Ca3La3FeRu in Pnma; ML-r²SCAN; phonon free energy Fph(50 K): 18.4 meV atom⁻¹